Machine-learning estimates, not calculations

Crystal, Method, Remark, Result
IrGe4 (10-11) deposited on MoSi2 (001), ML-estimated r2SCAN+rVV10, -, work of interfacial separation 2.6 J/m²
MoSi2 (001) deposited on InS (010), ML-estimated r2SCAN+rVV10, this method failed a lab check: work of separation, work of interfacial separation 1.5 J/m²
CdP2 (010) deposited on Rb2SnCl6 (100), ML-estimated r2SCAN+rVV10, -, work of interfacial separation 0.4 J/m²
Hf3Ge (100) deposited on Pd7Se4 (100), ML-estimated r2SCAN+rVV10, -, work of interfacial separation 4.3 J/m²
Fd-3m YNi2(111) on P6/mmm HfB2(10-11), ML-estimated r2SCAN+rVV10, -, work of interfacial separation 3.4 J/m²
Bi (0001) deposited on MoSe2 (0001), ML-estimated r2SCAN+rVV10, this method failed a lab check: work of separation, work of interfacial separation 0.4 J/m²
Ba (110) on top of In2O3 (01−12) (corundum structure), ML-estimated r2SCAN+rVV10, this method failed a lab check: a work of adhesion's change between two substrates, work of separation (WoS) 2.6 J/m²
NiB (110) deposited on NbRh3 (100), ML-estimated r2SCAN+rVV10, -, work of interfacial separation 4.3 J/m²
W2B (101) deposited on CrB4 (100), ML-estimated r2SCAN+rVV10, -, work of interfacial separation 5.3 J/m²
Co2MnSi (110) deposited on CaSe (100), ML-estimated r2SCAN+rVV10, this method failed a lab check: work of separation, work of interfacial separation 0.9 J/m²
CoGe (001) deposited on tetragonal PbTiO3 (100), ML-estimated r2SCAN+rVV10, this method failed a lab check: work of separation, work of interfacial separation 1.9 J/m²
MgCu2 (110) deposited on trigonal SiO2 (10-10), ML-estimated r2SCAN+rVV10, this method failed a lab check: work of separation, work of interfacial separation 2.5 J/m²
ScPd3 (110) deposited on Bi (01-12), ML-estimated r2SCAN+rVV10, -, work of interfacial separation 2.2 J/m²
KZnF3 (100) deposited on Te2SO7 (010), ML-estimated r2SCAN+rVV10, -, work of interfacial separation 0.1 J/m²
I4/m Hf5Te4(110) on Pnma Ca2Sn(001), ML-estimated r2SCAN+rVV10, this method failed a lab check: work of separation, work of interfacial separation 0.8 J/m²
TiW (111) [bcc (111)] deposited on Co2FeAl (110), ML-estimated r2SCAN+rVV10, -, work of interfacial separation 4 J/m²
FeNi3 (111) deposited on GaSb (111)A, ML-estimated r2SCAN+rVV10, this method failed a lab check: work of separation, work of interfacial separation 2.3 J/m²
P42/mnm TaO2(101) on I4/mcm Nb5Ge3(101), ML-estimated r2SCAN+rVV10, -, work of interfacial separation 2.8 J/m²
BaMg2As2 (10-11) deposited on SiC (100) [F-43m], ML-estimated r2SCAN+rVV10, -, work of interfacial separation 2.1 J/m²
Ti2AlC (0001) deposited on PbSe (110), ML-estimated r2SCAN+rVV10, this method failed a lab check: work of separation, work of interfacial separation 2.6 J/m²
Au (001) on top of Co-ended CoSi (111) (FeSi structure), ML-estimated r2SCAN+rVV10, "this method has passed no lab check, and failed one on pairs that react", work of separation (WoS) 2.6 J/m²
Sr2PdO3 (001) deposited on trigonal Pr2O3 (0001), ML-estimated r2SCAN+rVV10, -, work of interfacial separation 1.2 J/m²
LaSn3 (111) deposited on ZrTe2 (0001), ML-estimated r2SCAN+rVV10, -, work of interfacial separation 0.7 J/m²
MgSc2S4 (110) deposited on Si3Ge (112) [diamond structure (110)], ML-estimated r2SCAN+rVV10, -, work of interfacial separation 1.3 J/m²
Cu2SnTe3 (101) deposited on CoSi2 (111), ML-estimated r2SCAN+rVV10, -, work of interfacial separation 1.5 J/m²
R-3m Bi(0001) on P-3m1 La2O2S(0001), ML-estimated r2SCAN+rVV10, this method failed a lab check: work of separation, work of interfacial separation 0.4 J/m²
ZrMo2 (111) deposited on TiSe2 (0001), ML-estimated r2SCAN+rVV10, -, work of interfacial separation 2.4 J/m²
P4/mmm TiAl(001) on I4/mcm Co2B(101), ML-estimated r2SCAN+rVV10, -, work of interfacial separation 5.3 J/m²
PtSi (100) deposited on AlInN2 (100) [wurtzite (11-20)], ML-estimated r2SCAN+rVV10, this method failed a lab check: work of separation, work of interfacial separation 3.1 J/m²
CsBr (110) deposited on AlF3 (10-14), ML-estimated r2SCAN+rVV10, -, work of interfacial separation 0.5 J/m²
PdHg (101) deposited on ZrSiO4 (110), ML-estimated r2SCAN+rVV10, this method failed a lab check: work of separation, work of interfacial separation 0.5 J/m²
RbYS2 (11-20) deposited on CaMgC2O6 (10-14), ML-estimated r2SCAN+rVV10, -, work of interfacial separation 0.5 J/m²